Estimates, from a fitted model

For each compound: ML-estimated band gap [electron volts]; ML-estimated compression modulus [GPa]
KLiZn0.95Cd0.05S2 | 3.6, 38
Na0.75K0.25BiS2 (R-3m) | 1.1, 41
Cs3Sb2Br8.51I0.49 | 2.4, 13
Ti0.73Zr0.27O2 | 3.4, 170
In2Te0.25Se2.75 | 1.6, 29
CrK3BrO4 | 2.7, 24
Sr2Ti4O9F2 | 3.1, 120
Ga3PrSe6 | 2.1, 47
Cs2Si2Pb2O7 | 4.2, 36
Ag2MgCeS2I3 | 2.1, 28
CsNdHgO3 | 3.3, 61
Mn0.01Hf0.99S2 | 2.0, 38
Zn3Cs2Te4 (Ibam, orthorhombic) | 2.7, 22
AlBaAsSe | 2.0, 47
Cs2SnI4.19F1.81 | 1.5, 11
Y0.8Dy0.2VO4 | 3.7, 130